This thesis concerns Ag2EuO2Se2Sn, which has an ML-estimated Debye temperature θ_D of 184 kelvin.

The room-temperature ML-estimated Debye θ for Re0.19Si2Mo0.81 [P63/mmc] is approximately 661 K.

For K0.3Rb0.7NiF3: ML-estimated Debye temperature ≈ 455 K

Datasheet — CrMo2Ge2C
ML-estimated Debye temperature ........ 352 K

Datasheet — BIr2La (R-3m)
ML-estimated Debye θ ........ 253 K

Exercise 4. Use the fact that the ML-estimated Debye temperature of Ge2HoRh2 is 304 K.

The accepted ML-estimated Debye temperature θ_D of AsY3 is 267 kelvin.

RT ML-estimated Debye temperature Θ_D of Bi5OY3: 171 K